Estimated by a model fitted to DFT

According to ML-estimated r2SCAN+rVV10, Fd-3m YPt2(110) on F-43m SiC(110) (remark: this method failed a lab check: work of separation) has a work of interfacial separation of 3.42 J/m2.